Properties predicted by machine learning for materials that may not exist (not simulated directly):

Calculations on rhombohedral Sr4SiSe2 (R-3) with ML-rev-vdW-DF2 yield an E_form of -1.3 eV atom⁻¹.
With ML-r2SCAN on a learned potential's paths, we obtain for O vacancy (Va(O)) diffusion in monoclinic GaSbO4 (C2/m) (ion charge: -2, path: the easiest) an activation barrier for hopping of 1.1 eV.
With ML-r2SCAN+rVV10, we obtain for the (10-14) surface of V3Se (R-3m) a work function Φ of 3.8 eV.
With ML-r2SCAN+rVV10, we obtain for the (13-1) surface plane of monoclinic TaOCl2 (Cm) a surface energy per unit area of 0.3 J m⁻².
With ML-r2SCAN+rVV10, we obtain for SrSe(100)/Cs2HgO2(001) (remark: this method failed a lab check) a work per unit area to separate the interface into two free surfaces of 0.3 J m⁻².
With ML-r²SCAN, we obtain for Dy6InSb (Amm2) (remark: 4f levels left out) a predicted band gap of 0.0 eV.
Calculations on InAs(110)/TiB2(0001) with ML-r2SCAN+rVV10 (remark: this method failed a lab check) yield a work per unit area to separate the interface into two free surfaces of 3.0 J m⁻².
Calculations on Bi2GeTe4 (R-3m) with ML-HSE06 yield a predicted band gap of 0.9 eV.
Calculations on Fm-3m KBr(100) on Pnnm PtGe2(101), fit 2 with ML-r2SCAN+rVV10 (remark: this method failed a lab check) yield a work per unit area to separate the interface into two free surfaces of 0.4 J m⁻².
With an ML model of a learned potential, we obtain for 64.9SiO2·21.6Y2O3·13.5La2O3 glass a ρ_mass of 4.2 g/cc.
Calculations on trigonal Mn4CdSb14Pd2 (P-31m) with ML-r²SCAN yield a plasma frequency ω_p of 2.7 eV.
With ML-r2SCAN+rVV10 with HSE06 band edges, we obtain for F on O's site in Bi2S6O21 (P-1) (remark: further charges may be stable) a (0/−) charge transition level above the VBM of 3.0 eV.